Surrogate-model predictions

{"compound": "SiC (carborundum)", "space_group": "P6₃mc", "system": "Ti interstitial migration, 4H, 1+ charge state", "method": "ML-predicted r2SCAN meta-GGA", "migration barrier [eV]": 2.89}
{"compound": "monoclinic HfO2", "space_group": "P21/c", "system": "vacancy of O next to interstitial N", "method": "ML-HSE06 hybrid DFT", "remark": "shallow levels aren't counted", "charge-state transition level (4+/3+) referenced to the VBM [eV]": 1.29}